These calculated values have been blurred a little, so none is exact

At the approximate DFT (r2SCAN) level, Al_{i} migration in ordered zinc blende InGaAs2 (3+ charge state) shows a migration energy for two-dimensional diffusion in the (0 0 1) plane of 1.18 eV. According to approximate DFT (r2SCAN), Mg migration by the interstitial mechanism in BeO (space group P63mc) (wurtzite, charge +2) (remark: In r2SCAN a form with the displaced host atom further from the guest, or the host further rearranged, lies up to 0.2 eV below the lowest compact form) has a migration energy for two-dimensional diffusion in the (0 0 1) plane of 0.97 eV. At the approximate hybrid DFT (HSE06) level, Ag_{i} migration in MgO (magnesium oxide) (1+ charge state) shows a migration barrier in all three dimensions of 0.02 eV. At the approximate DFT (r2SCAN) level, Si migration by the interstitial mechanism in GeO2 (space group P3121) (α-quartz, charge 0) (remark: r2SCAN's barrier changed by +0.45 eV from the smaller supercell to the larger, so it may not be converged in the cell's size; In r2SCAN a form with the displaced host atom further from the guest, or the host further rearranged, lies up to 0.1 eV below the lowest compact form; At the highest saddle the closed shell isn't the lowest electronic state) shows a migration barrier in all three dimensions of 3.5 eV. At the approximate DFT (r2SCAN) level, Si-vacancy-assisted migration of Si-site Sb in Si (1+ charge state) shows a migration barrier in all three dimensions of 1.46 eV. At the approximate hybrid DFT (HSE06) level, Te-vacancy-assisted migration of Te-site Cl in ZnTe (zinc telluride) (1+ charge state) shows a migration barrier in all three dimensions of 1.75 eV. At the approximate DFT (r2SCAN) level, Mo_{i} migration in ZnO (zinc oxide) (4+ charge state, unpaired electrons: 2) (remark: In r2SCAN a form with the displaced host atom further from the guest, or the host further rearranged, lies up to 0.8 eV below the lowest compact form) shows a migration energy for two-dimensional diffusion in the (0 0 1) plane of 1.48 eV. At the approximate DFT (r2SCAN) level, Ir-vacancy-assisted migration of Ir-site Co in Ir shows a migration barrier in all three dimensions of 1.76 eV.